ML-DD-r2SCANH with spin-orbit coupling gives Mn2CdTe3 [No. 9] a predicted electronic band gap of 2.55 eV.
ML-DFT (r2SCAN) predicts that a-SiO2/a-HfO2 (oxide layer: 50% U + 50% V, 10.9×10¹⁴ cations/cm²) (remark: a learned potential made the glass; this method failed a lab check; the HfO2 is largely crystalline) has a threshold voltage shift of -0.257 V.
ML-r2SCAN+rVV10 gives a stack of two MnSb2Se4 monolayers (remark: this method failed a lab check) a work of adhesion (Wad) of 0.307 J m-2.
ML-DFT (r2SCAN) predicts that paired Ta-on-Ge and Ge-on-Ta antisites in LaTa2Ge2 [No. 139] (charge: 0) has a formation energy of a close antisite pair of 3.14 eV.
ML-r2SCAN+rVV10 predicts that amorphous Ti56Bi33Ge11 oxide (remark: a learned potential made the glass) has a mass density (ρ) of 5.86 g cm⁻³.
ML-r2SCAN+rVV10 gives Te0.42Nb0.29Sc0.19Ta0.1O2.1 glass (remark: a learned potential made the glass) a mass density (ρ) of 5.20 g cm⁻³.
ML-r2SCAN with HSE06 band edges gives a PtPb4 contact to CdZnTe2(110) (remark: this method failed a lab check) a ΦBn of 0.70 eV.
ML-DFT (r2SCAN) predicts that Co and Mg on each other's sites in Mg6Co6C [Fd-3m] (charge: 0) has a formation energy of a close antisite pair of 1.13 eV.
ML-DFT (r2SCAN) predicts that a dilute Ru impurity in Cu has a heat of solution ΔH_sol from the pure element of 1.06 eV.
ML-hybrid DFT (HSE06) predicts that Ca6Sb3As [No. 14] has a predicted electronic band gap of 1.55 eV.
ML-DFT (r2SCAN) gives BeCdS2 [Imma] a predicted electronic band gap of 2.34 eV.
ML-DFT (r2SCAN) gives Mn8N [Fm-3m] (remark: without LO-TO splitting) a maximum zone-center phonon frequency (no LO-TO splitting) of 545 cm⁻¹.